Estimates for ideal, clean interfaces

{"compound": "NbC(100)/CoGa3(001) stack", "method": "ML-predicted r2SCAN+rVV10", "ideal work of separation (W_sep) [J/m²]": 2.21}
{"compound": "Sc3InN(100)/PdHg(101) stack", "method": "ML-predicted r2SCAN+rVV10", "ideal work of separation (W_sep) [J/m²]": 2.53}
{"compound": "P6422 TaSi2(10-10) on Pa-3 MgSe2(100)", "method": "ML-predicted r2SCAN+rVV10", "remark": "this method failed a lab check: work of separation", "ideal work of separation (W_sep) [J/m²]": 1.87}
{"compound": "Cmcm ZrSi(111) on Pm-3m TiRu(110)", "method": "ML-predicted r2SCAN+rVV10", "ideal work of separation (W_sep) [J/m²]": 3.67}
{"compound": "NdBO3(011)/Zr2N2S(0001) stack", "method": "ML-predicted r2SCAN+rVV10", "ideal work of separation (W_sep) [J/m²]": 1.03}
{"compound": "Bi(0001)/ZrW2(100) stack", "method": "ML-predicted r2SCAN+rVV10", "ideal work of separation (W_sep) [J/m²]": 2.58}
{"compound": "Tc(0001)/LaBr3(11-20) stack", "method": "ML-predicted r2SCAN+rVV10", "remark": "this method failed a lab check: work of separation", "ideal work of separation (W_sep) [J/m²]": 0.61}
{"compound": "CdTe(110)/AlGaAs2(112) [zincblende (110)] stack", "method": "ML-predicted r2SCAN+rVV10", "ideal work of separation (W_sep) [J/m²]": 0.46}
{"compound": "BiFeO3(11-20)/Zn3Mo2O9(001) stack", "method": "ML-predicted r2SCAN+rVV10", "ideal work of separation (W_sep) [J/m²]": 0.96}
{"compound": "FeAl3Si2(110)/CsO(011) stack", "method": "ML-predicted r2SCAN+rVV10", "remark": "this method failed a lab check: work of separation", "ideal work of separation (W_sep) [J/m²]": 0.46}
{"compound": "ScB2(0001)/Hf2Si(101) stack", "method": "ML-predicted r2SCAN+rVV10", "ideal work of separation (W_sep) [J/m²]": 4.66}
{"compound": "Ta2C(01-11)/LiO(11-20) stack", "method": "ML-predicted r2SCAN+rVV10", "remark": "this method failed a lab check: work of separation", "ideal work of separation (W_sep) [J/m²]": 4.12}